Estimated by a model fitted to DFT

ML-HSE06 run on zinc-blende BAs, Nb_B substitutional defect with Nb substituting for B as its nearest neighbour (remark: shallow levels aren't counted) finished: energy of the +1/0 transition above the valence band top = 1.14 eV
ML-HSE06 run on wurtzite AlN, interstitial K next to interstitial N (remark: shallow levels aren't counted) finished: transition level for 0/-2 relative to the VBM = 4.38 eV
estimated HSE06 run on monoclinic HfO2, first-neighbour pair formed by Mo substituting for Hf and Mg on the Hf sublattice (remark: shallow levels aren't counted) finished: transition level above valence band (-2/-3) = 5.04 eV
estimated HSE06 run on zinc-blende GaAs, S on As's site next to interstitial Mn (remark: shallow levels aren't counted) finished: transition level above valence band (+1/0) = 1.18 eV
ML-predicted HSE06 run on β-Ga2O3, Cl_O-Li_Ga pair (remark: shallow levels aren't counted) finished: position of the +1/0 level above the VBM = 1.15 eV
ML-HSE06 run on rutile TiO2 in P42/mnm, nearest-neighbour configuration of substitutional Zr on the Ti site and the Ga_Ti substitutional defect (remark: shallow levels aren't counted) finished: +1/0 level, VBM-referenced = 0.3 eV
surrogate HSE06 run on cubic Y2O3 in Ia-3, Zn on Y's site next to interstitial H (remark: shallow levels aren't counted) finished: E(+2/+1) − E_VBM = 0.57 eV
estimated HSE06 run on wurtzite GaN, B_Ga-Cr_i pair (remark: shallow levels aren't counted) finished: thermodynamic +1/0 level above the valence band = 2.58 eV
ML-estimated HSE06 run on wurtzite ZnO, missing zinc atom paired with interstitial lithium (remark: shallow levels aren't counted) finished: ε(0/-1) above the valence band maximum = 0.41 eV
estimated HSE06 run on rhombohedral LaAlO3, Ge substituting for La and one N atom in an interstitial position side by side (remark: shallow levels aren't counted) finished: +4/+3 ionization level above the VBM = 0.9 eV
ML-estimated DFT-HSE06 run on theta-Al2O3, silicon replacing aluminum complexed with the vanadium interstitial (remark: shallow levels aren't counted) finished: E(0/-) - E_VBM = 6.07 eV
estimated HSE06 run on 2H-WSe2 in P63/mmc, nearest-neighbour configuration of Sc substituting for W and a single P atom replacing W (remark: shallow levels aren't counted) finished: -2/-3 thermodynamic level (from VBM) = 1.18 eV
estimated DFT-HSE06 run on bixbyite In2O3 in Ia-3, vacancy of O next to interstitial vanadium (V, which isn't a vacancy) (remark: shallow levels aren't counted) finished: (4+/5+) charge transition level above the VBM = 1.41 eV
ML-predicted HSE06 run on 4H-SiC, Se-on-C substitution immediately neighbouring the B_C substitutional defect (remark: shallow levels aren't counted) finished: transition level for 0/-1 relative to the VBM = 2.92 eV
ML-HSE06 run on HfSiO4 in I41/amd, Ti on Hf's site next to interstitial vanadium (V, which isn't a vacancy) (remark: shallow levels aren't counted) finished: acceptor level (0/1-) above Ev = 5.3 eV
surrogate HSE06 run on zinc-blende InP in F-43m, Sn_In-Cr_i pair (remark: shallow levels aren't counted) finished: transition level above valence band (+3/+2) = 0.05 eV
ML-HSE06 run on zinc-blende GaSb in F-43m, vacancy left by a missing Sb atom adjacent to As on the Ga sublattice (remark: shallow levels aren't counted) finished: transition level above valence band (0/-1) = 0.47 eV
ML-estimated HSE06 run on germanium, one Ge atom in an interstitial position in the first coordination shell of C at a site normally held by Ge (remark: shallow levels aren't counted) finished: E(+2/0) − E_VBM = 0.26 eV
estimated HSE06 run on orthorhombic Si2N2O, nearest-neighbour configuration of the Cr_i defect and substitutional Ga on the O site (remark: shallow levels aren't counted) finished: (+4/+3) level measured from the valence band maximum = 0.13 eV
ML-predicted HSE06 run on zinc-blende ZnTe, Be on Zn's site next to Lu on Zn's site (remark: shallow levels aren't counted) finished: thermodynamic +1/-1 level above the valence band = 2.16 eV
ML-estimated HSE06 run on HfZrO4 in Pc, O monovacancy paired with an extra Na atom between lattice sites at nearest-neighbour distance, an ordered alloy (remark: shallow levels aren't counted) finished: ε(+3/+1) − E_V = 3.52 eV
ML-estimated HSE06 run on diamond, nearest-neighbor pair of a C vacancy and Pt at a C site (remark: shallow levels aren't counted) finished: thermodynamic +1/0 level above the valence band = 1.04 eV
ML-HSE06 run on α-quartz SiO2 in P3221, Be on Si's site next to Sr on Si's site (remark: shallow levels aren't counted) finished: transition level above valence band (+1/0) = 1.2 eV
ML-predicted HSE06 run on cuprite Cu2O, Ag on Cu's site next to In on Cu's site (remark: shallow levels aren't counted) finished: transition level above valence band (+1/0) = 1.21 eV